Machine-learning estimates for possibly hypothetical materials:

Calculations on Co on GaN(0001) with ML-r2SCAN yield a specific interface energy γ_i of 2.8 J/m^2.

Calculations on Al₂₁.₈Sc₁₁.₁Zr₈.₂O₄₅.₄N₁₃.₆ glass with ML-r2SCAN (remark: a learned potential made the glass) yield a static k value of 16.

Calculations on BaLa₆ZnS₃F₁₆ (space group P1̄) with ML-r2SCAN yield a bulk modulus of 85 GPa.

Calculations on a Zn₆Ag₃P₅S₂₀(100) slab (space group I4̄) with ML-r2SCAN yield an ionization energy of 6.1 eV.

With ML-r2SCAN, we obtain for a Zr₃As₄(112) slab (space group P4/nmm) a work function of 4.3 eV.

Calculations on Co2HfSnO6 (space group R3) with ML-r²SCAN+U yield a ΔE_f of -2.2 eV/atom.

With ML-r²SCAN+U, we obtain for a Zn₃MnO₄(100) slab (space group Pmn2₁) (from the bulk band edges) an ionization energy of 5.3 eV.

Calculations on Fe-B-P glass (12 at.% B and 3 at.% P, balance Fe) with ML-r2SCAN (remark: a learned potential made the glass) yield an energy of formation from the elements of 0.0 eV/atom.

Calculations on the interface of Ga₀.₆₂₅In₀.₃₇₅As with ZnTe₀.₂₅Se₀.₇₅, pseudomorphic on ZnS₀.₅Se₀.₅(001) with ML-HSE06 + SOC (remark: this method failed a lab check) yield a conduction band offset E_c(ZnSe₀.₇₅Te₀.₂₅) − E_c(In₀.₃₇₅Ga₀.₆₂₅As) of 0.5 eV.

With ML-HSE06, we obtain for Li₂CaLuMgAlN₄ (space group P2₁/m) an estimated E_gap of 3.2 eV.

With ML-r²SCAN and r²SCAN+rVV10, we obtain for Ba₂CaSe₃ (space group Pnma) an ε_∞ of 4.9.

With ML-r2SCAN, we obtain for the (201) surface of TaPt3 (space group Pmmn) a work function of 5.1 eV.